Learned estimates of DFT results for real and hypothetical materials

We ran ML-r2SCAN meta-GGA on BBe2CuS4 [I-4] and found that its high-frequency dielectric constant ε_∞ (r2SCAN) is 6.14.
When CsNa2Zn6(BO3)5 [C2] is calculated with ML-r2SCAN meta-GGA (remark: without LO-TO splitting), the ω_max(Γ) is 1379 1/cm.
When K2Sr2Te3(02-21) surface [R-3m] (from the bulk band edges) is calculated with ML-HSE06 hybrid DFT, the VBM depth below vacuum is 4.44 eV.
We ran an ML model of a learned potential on S-Si-Ge glass (25 at.% Si and 9 at.% Ge, balance S) and found that its mass density (ρ) is 1.79 g/cm³.
When MnO6SrTe(0001) surface [P312] is calculated with ML-r²SCAN+U, the surface energy σ is 1.02 J/m².
When AsHf3N [Cmcm] is calculated with ML-r2SCAN meta-GGA, the modulus of elasticity in shear is 103 GPa.
We ran ML-r²SCAN+rVV10 on INi3Se4 [P1] and found that its estimated E_g is 0.00 eV.
We ran ML-r2SCAN meta-GGA on Ag3As5P6 [I-43m] and found that its ε(0) is 14.6.
When AlIn7Cu8Te16 [P1] (at 300 K) is calculated with ML-r2SCAN meta-GGA, the lattice contribution to thermal conductivity in the isotopically pure limit is 5.3 W/m·K.
When C5Mg5Sc3Y10Zr2 [P4/mmm] is calculated with ML-r2SCAN meta-GGA, the estimated E_g is 0.00 eV.
We ran ML-HSE06 hybrid DFT on As4Cd5Rb2(001) surface [Cmcm] (from the bulk band edges) and found that its VBM depth below vacuum is 2.97 eV.
We ran ML-r²SCAN+rVV10 on Ba3SnS4 [Cmmm] and found that its E_form is -1.89 eV per atom.
When cubic Al(100) on a hexagonal LaGa2(0001) substrate is calculated with ML-r²SCAN+rVV10 (remark: this method failed a lab check), the work of separation (WoS) is 2.34 J/m².
We ran ML-RPBE on Ag12Co8Ga4La6Lu3(011) surface [Immm] and found that its N adsorption energy (RPBE) is -0.89 eV.
When La2SbF3 [P-3m1] is calculated with ML-r2SCAN meta-GGA, the directionally averaged lattice thermal conductivity κ_l at 300 K for a monoisotopic composition (Peierls–Boltzmann equation, r2SCAN) is 2.56 W/m·K.
When Sc2Fe3Ru9Pt12 [Immm] is calculated with ML-r2SCAN meta-GGA, the plasma frequency ω_p is 2.99 eV.